Calculated results with some random noise added

GeO2, interstitial As atom, q = +3, rutile / approximate r2SCAN / migration barrier (along [0 1 0]) 1.49 eV
monoclinic HfO2 in P21/c, single H interstitial and a single N atom replacing O on neighbouring sites / approximate HSE06 / complex binding energy for total charge -2 -0.37 eV
4H-SiC, one O atom in an interstitial position paired with C substituting for Si at nearest-neighbour distance / approximate HSE06 (remark: C_Si–O_i can rearrange into a lower defect) / binding energy for E_F pinned at the conduction band's bottom -0.29 eV
Ga2O3 in C2/m, interstitial Sb atoms with charge +3, β-phase / approximate r2SCAN / migration barrier (along [0 1 0]) 0.76 eV
monoclinic ZrO2 in P21/c, one F atom in place of a host O atom immediately neighbouring Ge at a site normally held by Zr / approximate HSE06 / binding energy, neutral complex from neutral partners 1.46 eV
hexagonal GaN, In_Ga substitutional defect as a nearest neighbour of the P-on-N substitution / approximate HSE06 / binding energy for In_Ga(0) + P_N(+1) + h⁺ → In_Ga–P_N(+2) -0.4 eV
α-Al2O3, carbon substituting for oxygen paired with zirconium at an aluminum site / approximate HSE06 (remark: C_O–Zr_Al(+7) has rearranged away from the named sites; C_O–Zr_Al(+7) may not be converged; the host may rearrange around C_O–Zr_Al(+7); C_O(+6) may not be converged) / binding energy with the Fermi level at the valence band's top -2.76 eV
β-Si3N4, C in place of one Si atom next to a H_i interstitial / approximate HSE06 / binding energy (positive if they attract) (C_Si(0) + H_i(-1) → C_Si–H_i(-1)) 2.03 eV